Surrogate-model predictions

| Formula | Functional | Remark | Work of separation W_sep [J m-2] |
|---|---|---|---|
| Ca(110)/TiNb3O6(10-11) stack | surrogate r2SCAN+rVV10 | this method failed a lab check: work of separation | 1.9 |
| ScSi(010)/Li2Te(111) stack | surrogate r2SCAN+rVV10 | this method failed a lab check: work of separation | 0.91 |
| Ti2GaC(0001)/GaP(110) stack | surrogate r2SCAN+rVV10 | this method failed a lab check: work of separation | 3.4 |
| TaC(001)/Nb(110) interface | surrogate r2SCAN+rVV10 | this method has passed no lab check, and failed one on pairs that react | 3.7 |
| Si(110)/PbTe(100) stack | surrogate r2SCAN+rVV10 | - | 1.07 |
| V(110)/Pd7Se4(010) stack | surrogate r2SCAN+rVV10 | - | 3.94 |
| Cmcm CaAg(010) on P4mm BaTiO3(100) | surrogate r2SCAN+rVV10 | this method failed a lab check: work of separation | 2.15 |
| ThTe(111)/Ir(111) stack | surrogate r2SCAN+rVV10 | - | 3.98 |
| Cmcm ZrSi(010) on Cmcm MgTi2O5(001) | surrogate r2SCAN+rVV10 | this method failed a lab check: work of separation | 0.92 |
| P63/mmc AlTi4N3(0001) on R-3c TeO3(01-12) | surrogate r2SCAN+rVV10 | this method failed a lab check: work of separation | 10.31 |
| Fd-3m YNi2(110) on Pm-3m SrMg(110) | surrogate r2SCAN+rVV10 | - | 2.17 |
| Im-3m W(110) on C2/m In2Si2O7(010) | surrogate r2SCAN+rVV10 | this method failed a lab check: work of separation | 2.33 |
| NiSi2(111)/Li(111) stack | surrogate r2SCAN+rVV10 | - | 2.23 |
| Ti5Al2C3(0001)/PbSe(100) stack | surrogate r2SCAN+rVV10 | this method failed a lab check: work of separation | 2.99 |
| La2BiO2(103)/Ge(110) stack | surrogate r2SCAN+rVV10 | this method failed a lab check: work of separation | 1.23 |
| SrSn2As2(0001)/La2BiO2(101) stack | surrogate r2SCAN+rVV10 | - | 0.63 |